Formula & Space group & System & Functional & Remark & Result \\
\hline
Li$_3$PO$_4$(010) (lithiophosphate type)/Rh(111) interface & - & - & ML-r²SCAN+rVV10 & this method failed a lab check & work of adhesion (limited to the metal's work of cohesion) 0.73 J m⁻² \\
Mg$_{11}$Mn$_7$V$_6$O$_{24}$ & P$\bar{4}$m2 & 300 K & ML-r²SCAN+U & - & specific-heat-weighted anharmonic phonon linewidth in percent of frequency 1.25 \\